WN2 (Fd-3m), substitutional Ta impurity at the W site | ML-r2SCAN with HSE06 band edges (remark: further charges may be stable) | (0/−) acceptor level above the valence band: 0.30 eV